a-Al$_{0.88}$Si$_{0.12}$O$_{0.967}$N$_{0.395}$
functional: ML-r2SCAN meta-GGA
remark: a learned potential made the glass
formation energy E$_f$: -2.49 eV atom⁻¹

Zn$_3$Te$_2$S (space group Cc, monoclinic), (010) face, from the bulk band edges
functional: ML-r2SCAN+rVV10
ionisation energy: 5.53 eV

Mo$_4$CsN$_5$ (space group P4/mmm, tetragonal), (111) face
functional: ML-DFT (PBEsol)
work function φ: 3.35 eV

pyrochlore iridate Y$_2$Ir$_2$O$_7$, (110) face
functional: an ML model of the study of adsorption in HSE06 (starting from r2SCAN's structures)
E$_{ads}$ of CO (HSE06): -2.18 eV